ML estimates for materials that may not exist (not first-principles results).

We ran ML-r²SCAN+rVV10 on SnSi2As3 in C2/m and found that its estimated least direct gap with spin-orbit coupling is 0.89 eV.